According to ML-r2SCAN, Li2S5O16 in C2/c has an effective mass of electrons of 0.85 m_0.
According to ML-r2SCAN, amorphous 45.1HfO2–15.6Al2O3–27.7ZrO2–11.6SiO2 (mol%) (remark: a learned potential made the glass) has a low-frequency dielectric constant of 15.5.
At the ML-r2SCAN+rVV10 level, a Pt (100) [Fm-3m]/MgAs4 (100) [P4_12_12] stack, lattice match 2 (remark: this method failed a lab check) shows an interface separation energy of 2.69 J/m2.
According to ML-r2SCAN, Sr2Ca3La15Au10 in Pmc2_1 has an incompressibility of 41.7 GPa.
At the ML-r2SCAN with HSE06's shift level, a-Al0.69Si0.31O0.662N0.662 (remark: a learned potential made the glass; this method failed a lab check) shows an estimated optical band gap (Tauc) of 4.72 eV.
According to ML-r2SCAN, Pd15Sn4Bi in Pcca has an incompressibility of 162 GPa.
According to ML-r2SCAN+rVV10, a-Sb51Y19S23Te7 (remark: a learned potential made the glass) has an E-modulus of 37.7 GPa.
At the ML-r2SCAN+rVV10 level, amorphous 63.8TiO2–22.7Ta2O5–13.5GeO2 (mol%) (remark: a learned potential made the glass) shows a formation energy relative to the pure elements of -3.01 eV atom⁻¹.
According to ML-r2SCAN+rVV10, the (113) surface of Ru3S in Cmcm has a work function of 4.81 eV.
According to ML-HSE06, K2NiGe5Sb2P4(100) surface in Cmcm (from the bulk band edges) has an ionization energy of 3.73 eV.
According to ML-r2SCAN+rVV10, Hf2SbSe6 in C2/m has an E_form of -1.07 eV atom⁻¹.
According to ML-r2SCAN, HfO2 with a Si3Mg overlayer, with 4.5 interfacial O atoms per nm² (remark: a learned potential made the glass) has a work per unit area to separate the interface without relaxation of 3.23 J/m2.
According to ML-r2SCAN+rVV10 with HSE06 band edges, tellurium incorporated on the antimony sublattice (Te_Sb) in rubidium antimonide in P6_3/mmc (remark: further charges may be stable) has a (0/+1) defect level above the top of the valence band of 0.60 eV.
According to ML-r2SCAN, As and Mn on each other's sites in ZrMnAs in P-62m (charge: 0) has a total energy change on exchanging the positions of two nearby atoms of 2.76 eV.
At the ML-r2SCAN+rVV10 level, amorphous 60.8SiO2–26.6P2O5–12.7TiO2 (mol%) (remark: a learned potential made the glass) shows an E-modulus of 61 GPa.
At the ML-r2SCAN level, K4Ir2O5(010) surface in Pnna shows an ionization energy of 1.96 eV.